Machine-learning estimates, not calculations

P-62m Pd2Ge(11-21) on Fddd RuAl2(111) by ML-r2SCAN+rVV10 (remark: this method failed a lab check: work of separation) => ideal work of separation (W_sep) 2.9 J/m^2
tetragonal ZnSnP2(110) covered by cubic LaPd3(100) by ML-r2SCAN+rVV10 (remark: this method failed a lab check: work of separation) => ideal work of separation (W_sep) 2.34 J/m^2
Im-3m Na(110) on P-4m2 InGaP2(001) [zincblende (100)] by ML-r2SCAN+rVV10 (remark: this method failed a lab check: work of separation) => ideal work of separation (W_sep) 1.06 J/m^2
Cmcm VB(010) on P6/mmm LaZn5(11-21) by ML-r2SCAN+rVV10 => ideal work of separation (W_sep) 3.48 J/m^2
fcc Th(111) covered by hexagonal Nb2AlC(10-10) by ML-r2SCAN+rVV10 => ideal work of separation (W_sep) 2.45 J/m^2
cubic GeTe(110) covered by fcc Ag(111) by ML-r2SCAN+rVV10 (remark: this method failed a lab check: work of separation) => ideal work of separation (W_sep) 0.98 J/m^2
C15 HfMo2(100) covered by orthorhombic HfSi(210) by ML-r2SCAN+rVV10 => ideal work of separation (W_sep) 4.61 J/m^2
Pb(111) on Sr-ended SrSnO3(010) (orthorhombic perovskite structure) by ML-r2SCAN+rVV10 (remark: this method failed a lab check: a work of adhesion's change between two substrates) => separation work 0.65 J/m^2